* Pt (111) in contact with wurtzite-structured ZnO (11−20): ML-r²SCAN+rVV10 with HSE06 band edges n-type SBH 0.63 eV
* Fe (110) in contact with scheelite-structured HfGeO4 (001): ML-r²SCAN+rVV10 with HSE06 band edges n-type SBH 2.04 eV
* Fe(110) on LaGaO3(100) (orthorhombic perovskite structure): ML-r²SCAN+rVV10 with HSE06 band edges n-type SBH 1.72 eV
* Bi (0001) in contact with sinoite-structured Si2N2O (110): ML-r²SCAN+rVV10 with HSE06 band edges n-type SBH 4.19 eV
* Pt3Sn (111) in contact with X1 oxyorthosilicate-structured La2SiO5 (−101): ML-r²SCAN+rVV10 with HSE06 band edges n-type SBH 3.47 eV
* Sb (0001) in contact with scheelite-structured SrMoO4 (112): ML-r²SCAN+rVV10 with HSE06 band edges n-type SBH 1.27 eV
* TiN (001) in contact with B-type pentoxide-structured Nb2O5 (100): ML-r²SCAN+rVV10 with HSE06 band edges n-type SBH 0.38 eV
* In(101) on Al2O3(0001) (corundum structure): ML-r²SCAN+rVV10 with HSE06 band edges n-type SBH 4.85 eV